Approximate values from a learned model for real and hypothetical materials (not first-principles results):

ML-r2SCAN+rVV10 run on KLaCd2Te4 (space group P-3m1) finished: average electron effective mass = 0.4 m₀
ML-DFT (r2SCAN) run on Ag5BrF4 (space group I4/m) finished: average electron effective mass = 0.4 m₀
ML-DFT (r2SCAN) run on strontium zinc niobate (space group P-3m1) finished: average electron effective mass = 1.0 m₀
ML-r2SCAN, without spin-orbit coupling, over all directions run on InB2N3 (space group Cmc21) finished: average electron effective mass = 0.4 m₀
ML-r2SCAN+rVV10 run on AgGaTeS (space group Cc) finished: average electron effective mass = 0.13 m₀
ML-r2SCAN+rVV10 run on Sr4SnAs4 (space group P-43n) finished: average electron effective mass = 0.8 m₀
ML-DFT (r2SCAN) run on PdZr7O16 (space group P1) finished: average electron effective mass = 9 m₀
ML-DFT (r2SCAN) run on NaLi2InP2 (space group P-1) finished: average electron effective mass = 0.4 m₀
ML-DFT (r2SCAN) run on magnesium dioxide (space group P42/mnm) finished: average electron effective mass = 1.5 m₀
ML-r2SCAN+rVV10 run on C12H17NOZn (space group P-1) finished: average electron effective mass = 6 m₀
ML-r2SCAN+rVV10 run on CsCrP2Se4S3 (space group C2) finished: average electron effective mass = 4 m₀
ML-r2SCAN+rVV10 run on Hg2ReBr5 (space group P1) finished: average electron effective mass = 3 m₀
ML-DFT (r2SCAN) run on Na4Au2BiAs (space group Amm2) finished: average electron effective mass = 0.20 m₀
ML-HSE06 with spin-orbit coupling where it matters, over all directions run on LaMgPO (space group P4/nmm) finished: average electron effective mass = 0.4 m₀
ML-r2SCAN+U run on (NH4)2RbFeF6 (space group Fm-3m) finished: average electron effective mass = 27 m₀
ML-r2SCAN+rVV10 run on C16H19IO3S (space group P21/c) finished: average electron effective mass = 8 m₀